Machine-learning estimates, not calculations

Within ML-predicted r2SCAN+rVV10, AgCl(100) (Fm-3m) with a Cu2ZnSnS4(100) (I-4) overlayer is found to have a work of separation (WoS) of 0.64 J/m2.
Within ML-predicted r2SCAN+rVV10, AgAlTe2(110) (I-42d) with a ZrMo2(110) (Fd-3m) overlayer (remark: this method failed a lab check: work of separation) is found to have a work of separation (WoS) of 2.44 J/m2.